Estimates, from a fitted model

# ML-estimated band gap energy [electron-volts]; ML-estimated mean atomic volume [Å³]; ML-estimated high-frequency dielectric constant
GeS0.2Se0.8: 1.25, 22.3, 13
SrZrTeO6: 3.98, 14.50, 3.3
Sr0.85Ba0.15CuTeF: 2.51, 21.1, 5.8
KLuSe2O6: 5.02, 16.32, 3.0
Cs2SCl6: 2.74, 29.6, 3.7
BeMoH8O8: 4.32, 10.06, 2.5
NaPSe4: 2.17, 27.0, 5.5
Y2N3 [I-43d]: 1.55, 13.86, 7.5
KSbMn2Se6: 1.18, 26.6, 8
InAs0.56P0.44: 0.80, 26.7, 11
Ba2YAlTe5: 1.46, 35.0, 6.7
calcium dioxide (CaO2): 5.22, 12.15, 3.1
BaSc2Se4: 1.74, 25.7, 7.0
Sc2C3N6: 3.89, 13.79, 4.1
Eu0.95Sr0.05HgGeSe4: 2.05, 27.4, 7.3
Tl4ZnSe3: 0.99, 28.0, 10